Surrogate-model predictions

Within ML-predicted HSE06, the Na–Zr complex (Na_i–Zr_Hf) in monoclinic HfO2 [P21/c] is found to have an Eb (isolated defects minus complex) for (Zr_Hf-Na_i)× formed from Zr_Hf× + Na_i× of 0.33 eV. Migration of the vanadium interstitial in bulk 2H-WSe2 (charge state +1) was studied in estimated HSE06, where its migration barrier equals 1.13 eV.